Estimates, from a fitted model

ML-estimated fundamental gap [eV]:
RbBi3Te5 = 0.17
Cu0.7Li0.3In5S8 = 1.64
SrSbO<sub>2</sub>N = 2.54
In<sub>8</sub>Se<sub>5.94</sub>Te<sub>9.06</sub> (space group C2/c) = 1.12
Zn0.91Mn0.09S (space group F-43m) = 3.49
SSe<sub>2</sub>Y<sub>2</sub> = 2.38
AgTiPO5 (space group Pna21) = 2.85
K2.8NdTl0.2Sb2S8 = 2.06
Rb0.9Cs0.1F = 9.92
MoAg<sub>2</sub>Cl<sub>6</sub> = 1.79
In0.95Cr0.05Te = 0.54
Na2Ga2Sn0.85Ir0.15O6 = 3.09
Rb0.95K0.05HoC2O6 = 5.88
Nd<sub>10</sub>O<sub>19</sub> = 4.35
Li2CaSnS4 = 2.99
La0.96Fe0.25Mn0.75O3 = 1.15